A fitted model's guesses for known or invented materials (not first-principles results).

At the ML model of the study of adsorption in HSE06 (starting from r2SCAN's structures) level, the (101) surface of ZrO2 [Pnma] shows an adsorption energy E$_{ads}$ of H at the HSE06 level of 0.83 eV.
At the ML model of the study of adsorption in HSE06+D4 (starting from r2SCAN's structures) level, the (114) tetragonal LiRh$_4$Al$_3$ surface [No. 139] shows a ΔE$_{ads}$(OH) at the HSE06-D4 level of -0.92 eV.
At the ML model of the study of adsorption in HSE06 (starting from r2SCAN's structures) level, the (011) monoclinic Ca$_2$PaPuN$_4$ surface [No. 10] shows a ΔE$_{ads}$(OH) at the HSE06 level of -1.58 eV.
According to an ML model of the study of adsorption in HSE06+D4 (starting from r2SCAN's structures), the (103) tetragonal GaAu$_2$ surface [No. 139] has a ΔE$_{ads}$(CO) at the HSE06-D4 level of -0.38 eV.
At the ML-RPBE level, the (31-2) surface of Sc6SbAs3P2 [C2/m] shows an adsorption energy of atomic nitrogen at the GGA-RPBE level of 0.54 eV.
According to an ML model of the study of adsorption in HSE06 (starting from r2SCAN's structures), the (010) surface of ZnGaAl [Pmmm] has an adsorption energy E$_{ads}$ of H at the HSE06 level of 0.23 eV.
At the ML-RPBE level, the (101) monoclinic Au$_8$Ge$_3$Bi$_3$ surface [No. 12] shows an adsorption energy of atomic oxygen at the GGA-RPBE level of 0.78 eV.
According to ML-DFT-r2SCAN, the (11-3) monoclinic TiNi$_3$Ge$_2$ surface [No. 12] has a S adsorption energy (r2SCAN) of -2.24 eV.
At the ML-RPBE level, the (001) surface of Ti5Ga6 [Immm] shows a RPBE E$_{ad}$(OH) of -1.04 eV.
At the ML model of the study of adsorption in HSE06+D4 (starting from r2SCAN+rVV10's structures) level, the (102) tetragonal TaMo$_7$Ge$_4$Si$_{12}$ surface [No. 139] shows a S adsorption energy (HSE06+D4) of -2.03 eV.
At the ML-BEEF-vdW, on RPBE's structures level, the (211) tetragonal Ti$_2$Cu surface [No. 140] shows a ΔE_CO* (BEEF-vdW) of -3.03 eV.
At the ML-BEEF-vdW, on RPBE's structures level, the (100) surface of CaPdIr [Pbcm] shows a ΔE_OH* (BEEF-vdW) of -1.21 eV.